A machine-learned model estimated all of the following values to approximate the stated functional; they are not calculations or measurements. Some random noise has been added.

Using ML-predicted HSE06, we find that the defect-pair binding energy (all species neutral, positive for attraction) for a defect pair in Al2O3 (C2/m) with the Ca-on-Al substitution next to P on the O sublattice is about 0.87 eV.
The segregation energy that ML-predicted r2SCAN assigns to one Be atom in place of a host Si atom at the interface of amorphous Hf0.5Zr0.5O1.45N0.36 on Si(001) (remark: an idealized interface; a learned potential made the glass) is 0.0 eV.
ML-predicted r2SCAN predicts the relaxed separation work for the Ni(001)/N-ended TaN(11-21) (ε-TaN structure) interface with O impurities at 1.1e15 cm⁻² (remark: not checked against measurements) to be 0.7 J/m2.
Method: ML-predicted HSE06; property: binding energy; structure: the Zn_i defect and Na occupying one Si site side by side in SiGe, ordered as zinc blende (the real alloy is random) (remark: all defects neutral); value: about 3.5 eV.
What does ML-predicted r2SCAN give for the segregation energy (minimum dopant energy over interface sites minus its energy within the semiconductor) of Lu3Si5 on Ge(001) with the As_Ge substitutional defect at the interface (remark: an idealized interface)? about -1.2 eV.
The entry for Mg at a site normally held by Si at the junction of ScPt and Si(111) (remark: an idealized interface) records the ML-predicted r2SCAN segregation energy per dopant atom as -2.2 eV.
This section concerns S at a site normally held by Si at an interface site in the VGe2 (CrSi2 type)/SiGe(110) stack (remark: an idealized interface), whose dopant segregation energy in ML-predicted r2SCAN is -2.6 eV.
We report the ML-predicted HSE06 binding energy (separated minus paired, all defects neutral) for SiGe, ordered as zinc blende (the real alloy is random) with substitutional Li on the Ge site sitting right next to interstitial F as 2.4 eV.
ML-predicted r2SCAN | the CoSi/Ge(001) interface with an interstitial Li atom (remark: an idealized interface) | interface segregation energy | about -0.75 eV
The short answer is that the ML-predicted r2SCAN best-site segregation energy for Mo at an interstitial site placed at the Cr-on-Ge(111) interface (remark: an idealized interface) is -2.94 eV.
ML-predicted HSE06 puts the complex binding energy (sum of the two neutral formation energies minus that of the neutral pair) for the 1NN complex of a single Zn atom replacing Zr with a single C atom replacing Zr in HfZrO4 (Pc) at 0.1 eV.
If ML-predicted r2SCAN is used for RuAl(110)/aluminium diboride-type ScB2(10-11) with H at 0.43 monolayer coverage between film and substrate (remark: not checked against measurements), the resulting relaxed separation work (lower of the values for leaving the impurity on the film or on the substrate) is about 1.8 J/m2.
In this work, the neutral binding energy (referenced to the two isolated neutral defects, positive if pairing is favoured) for a defect pair in In0.5Ga0.5As, with In and Ga in alternate (001) planes (the real alloy is mostly random) with Au occupying one In site next to interstitial Ag at the ML-predicted HSE06 level is 0.9 eV.
The ML-predicted HSE06 value of the trapping energy (energy released when the neutral cluster binds one more neutral interstitial) for an interstitial O atom held at a cluster of four S substituted next to a vacancy in germanium is 0.95 eV.
ML-predicted HSE06 predicts the pair binding energy (energy of the isolated neutral defects minus that of the neutral pair) for a vacancy directly beside a single Cu interstitial in silicon to be 3.3 eV.
When the TiN(001)/ThO2(111) (fluorite structure) boundary decorated with a sheet density of 4.2e14 C atoms per cm² (remark: not checked against measurements) is treated with ML-predicted r2SCAN, the separation energy per unit area (after relaxation, impurity kept on the side that minimizes the energy) is 0.8 J/m².
